Surrogate-model predictions

When TaRu(101) covered by Pd₅B₂(100) is calculated with estimated r2SCAN+rVV10, the work of separation is 4 J/m².
We ran estimated r2SCAN+rVV10 on NiS(112̄0) covered by Pt(110) and found that its work of separation is 2.4 J/m².